Surrogate-model predictions

ML-predicted HSE06 run on α-quartz silica in P3₂21, No. 154, V_O–Sb_Si pair finished: binding energy of the complex (positive = bound) for neutral pair from neutral constituents = 2.5 eV